Approximate values: calculated results with some random noise added.

System: P2_13 FeSi (100) grown on I4/mmm Ca4P2O (001); functional: approximate r2SCAN+rVV10; work of separation: 1.39 J m-2.
Approximate HSE06 with spin–orbit coupling predicts the conduction band offset Ec(AlAs0.375Sb0.625) − Ec(GaP0.1875Sb0.8125) for the GaSb0.8125P0.1875/AlSb0.625As0.375 heterojunction on a (110) InP substrate to be -0.2 eV.
Q: What is the approximate HSE06 ΔE (substituting for Si in Si0.5Ge0.5 atomic layer 2, relative to the main interface site) for Si0.5Ge0.5 on (110) Si with Ga substitution for either Ge or Si at the interface (areal density 1.19 × 10¹⁴ cm⁻²) (remark: the alloy is an ordered stand-in)? A: about 0.02 eV.
When F-43m CdS(110) on I-42d CdSiAs2(101) is treated with approximate r2SCAN+rVV10, the work of separation is about 0.7 J m-2.
Entry for Sc on Ga's site next to interstitial N in wurtzite GaN (P63mc): approximate r2SCAN pairing energy (Sc_{Ga}^{×} + N_{i}′ ⇌ (Sc_{Ga}-N_{i})′, positive means attraction) = 1.20 eV.
